Rough figures, taken from calculations and perturbed at random

- wurtzite GaN, Al_Ga-Cd_Ga pair: approximate HSE06 energy lowering upon pairing, Al_Ga(0) + Cd_Ga(-1) → Al_Ga–Cd_Ga(-1) -0.18 eV
- monoclinic HfO2 (P21/c), complex of the Si-on-Hf substitution and substitutional Ti on the Hf site at nearest-neighbour separation: approximate HSE06 binding energy (positive if they attract) (between neutral defects) 0.1 eV
- hexagonal La2O3, complex of Sr substituting for La and a missing La atom: approximate HSE06 (remark: the host may rearrange around Sr_La–v_La(0); the host may rearrange around v_La(0)) charge-conserving binding energy for Sr_La(0) + v_La(0) → Sr_La–v_La(0) 1.36 eV
- β-Ga2O3, N substituting for O as a nearest neighbour of Ca occupying one Ga site: approximate HSE06 binding energy with pair and constituents neutral 0.84 eV
- cubic In2O3, substitutional Mo on the In site paired with the Sn-on-In substitution at nearest-neighbour distance: approximate HSE06 stabilization energy of the pair in Mo_In(+2) + Sn_In(+1) → Mo_In–Sn_In(+3) -0.47 eV
- 4H-SiC, P atom occupying a C site paired with substitutional P on the C sublattice: approximate HSE06 charge-neutral pair binding energy -0.42 eV
- HfZrO4 (Pc), magnesium at a hafnium site next to an yttrium atom occupying a zirconium site, an ordered alloy: approximate HSE06 (remark: the host may rearrange around Mg_Hf–Y_Zr(+1); the host may rearrange around Mg_Hf(+1); a lower state of Mg_Hf(+1) may be missing) binding energy (positive if they attract) (Mg_Hf(+1) + Y_Zr(0) → Mg_Hf–Y_Zr(+1)) 0.94 eV
- wurtzite BeO (P63mc), O monovacancy adjacent to Li occupying one Be site: approximate HSE06 (remark: some electrons of Li_Be–v_O(-4) may be the host's own; Li_Be–v_O(-4) has rearranged away from the named sites; Li_Be–v_O(-4) may not be converged; v_O(-3) has rearranged away from the named sites) defect-pair binding energy for Li_Be(-1) + v_O(-3) → Li_Be–v_O(-4) -1.33 eV
- monoclinic ZrO2 (P21/c), Ca_Zr-Ge_Zr complex: approximate HSE06 (remark: the host may rearrange around Ca_Zr–Ge_Zr(0); the host may rearrange around Ca_Zr(0)) fixed-charge binding energy (q = 0) 1.21 eV
- In0.5Ga0.5As, with In and Ga in alternate (001) planes (the real alloy is mostly random), C on As's site next to Te on As's site: approximate HSE06 binding energy (positive if they attract) (C_As(-1) + Te_As(+1) → C_As–Te_As(0)) 0.35 eV
- alpha-quartz SiO2, N-on-O substitution and an extra F atom between lattice sites side by side: approximate HSE06 (remark: N_O–F_i can rearrange into a lower defect; F_i can rearrange into a lower defect) binding energy for N_O(0) + F_i(-1) → N_O–F_i(-1) 0.2 eV
- rutile (TiO2), Ga_Ti-Mg_Ti pair: approximate HSE06 (remark: sensitive to the host's soft mode) Fermi-level-dependent binding energy at mid-gap 0.57 eV
- orthorhombic Si2N2O, C on N's site next to P on Si's site: approximate HSE06 energy lowering upon pairing, C_N(-1) + P_Si(-1) → C_N–P_Si(-2) 0.04 eV
- cubic GaSb, nearest-neighbor pair of a H_i interstitial and Si replacing a Sb atom: approximate HSE06 (remark: the host may rearrange around H_i(-1)) binding energy evaluated at the conduction band's bottom 0.54 eV
- wurtzite ZnO, In_Zn-Li_Zn pair: approximate HSE06 (remark: Li_Zn probably holds its hole too weakly here) binding energy when E_F lies at mid-gap 0.71 eV
- rutile GeO2, interstitial H atom immediately neighbouring substitutional F on the O site: approximate HSE06 neutral-state association energy -0.31 eV
- diamond cubic Si (Fd-3m), Al_Si substitutional defect as a nearest neighbour of the Ga-on-Si substitution: approximate HSE06 neutral binding energy 0.56 eV
- c-BAs, arsenic on the boron site next to the boron vacancy: approximate HSE06 energy released by the reaction As_B(+1) + v_B(-1) → As_B–v_B(0) 1.83 eV
- alpha-Al2O3, vacancy on the Al sublattice in the first coordination shell of the Zn-on-Al substitution: approximate HSE06 (remark: Zn_Al–v_Al(0) can rearrange into a lower defect; Zn_Al–v_Al can rearrange into a lower defect; v_Al can rearrange into a lower defect) binding energy for all-neutral constituents 0.21 eV
- diamond, complex of B at a site normally held by C and a single Mg atom replacing C at nearest-neighbour separation: approximate HSE06 complex binding energy with E_F at the valence band's top 2.94 eV
- h-BN (P63/mmc), substitutional Al on the B sublattice paired with a missing B atom: approximate HSE06 (remark: Al_B–v_B(-3) has rearranged away from the named sites; Al_B–v_B(-3) may not be converged; v_B(-3) may not be converged; v_B can rearrange into a lower defect) binding energy of the pair in charge state -3 2.01 eV
- cuprite (Cu2O), V_Cu vacancy beside substitutional nitrogen on the oxygen sublattice: approximate HSE06 (remark: the host may rearrange around v_Cu(0)) charge-neutral pair binding energy -0.02 eV
- β-Si3N4, Hf on Si's site next to Mg on Si's site: approximate HSE06 binding energy (positive if they attract) (Fermi level at mid-gap) -0.09 eV
- zinc-blende ZnS (F-43m), Ag on Zn's site next to Cl on S's site: approximate HSE06 association energy for Ag_Zn(-1) + Cl_S(+1) → Ag_Zn–Cl_S(0) 0.49 eV
- zinc-blende ZnSe (F-43m), interstitial H atom adjacent to the In_Zn substitutional defect: approximate HSE06 fixed-charge binding energy (q = 0) 0.08 eV
- InGaZnO4 (P2/m), Al at a site normally held by Zn as a nearest neighbour of the N_O substitutional defect, an ordered alloy: approximate HSE06 (remark: Al_Zn–N_O(+5) has rearranged away from the named sites; Al_Zn–N_O(+5) may not be converged; the host may rearrange around Al_Zn–N_O(+5); N_O(+4) may not be converged) stabilization energy of the pair in Al_Zn(+1) + N_O(+4) → Al_Zn–N_O(+5) -2.28 eV
- fluorite CaF2, Ca monovacancy as a nearest neighbour of La substituting for Ca: approximate HSE06 (remark: the host may rearrange around La_Ca–v_Ca(+2); a lower state of La_Ca–v_Ca(+2) may be missing; the host may rearrange around v_Ca(+1); a lower state of v_Ca(+1) may be missing) reaction energy gain for La_Ca(+1) + v_Ca(+1) → La_Ca–v_Ca(+2) 0.21 eV